# Surrogate-model predictions (not simulated directly)

compound & space group & case & method & remark & result \\
\hline
NiFe6Zn6 & P6/mmm & Fe and Ni on each other's sites, charge: 0 & ML-DFT-r2SCAN & - & energy cost of swapping two nearby atoms 0.11 eV \\
NiSnOS & No. 2 & - & ML-DFT-r2SCAN & - & effective mass of electrons 1.06 mₑ \\
PdZrCoNi & P1 & - & ML-DFT-r2SCAN & - & Drude plasma frequency 2.63 eV \\
a-Si₀.₇In₀.₃O₁.₁₃N₀.₄₈ on GaN & - & - & ML-r²SCAN with hybrid band edges & a learned potential made the glass; this method failed a lab check & conduction band offset (Si₀.₇In₀.₃O₁.₁₃N₀.₄₈ relative to GaN) 0.92 eV \\
Mn₃BiSb₂Se₆BrCl₂ & No. 14 & - & ML-DFT-r2SCAN & without LO-TO splitting & highest-frequency Γ mode without LO–TO splitting 242 cm⁻¹ \\
(30-31) CaCr₅ surface & No. 191 & - & ML-DFT-PBEsol & - & workfunction 3.51 eV \\
BeSi₄O₉ & No. 39 & - & ML-r²SCAN+rVV10 & - & predicted E_g 6.31 eV \\
(10-10) In₂(CO₃)₃ surface & No. 155 & - & ML-DFT-r2SCAN & - & surface energy γ 0.73 J/m^2 \\